Machine-learning estimates, not calculations

estimated HSE06 predicts that Bi migration by the vacancy mechanism in SiC (F-43m) (3C, on Si's site, paired with a vacancy of Si, charge +1) has a migration barrier of 7.05 eV.
ML-r²SCAN predicts that Y migration by the vacancy mechanism in TiO2 (I41/amd) (anatase, on Ti's site, paired with a vacancy of Ti, charge -5) has a migration barrier of 2.25 eV.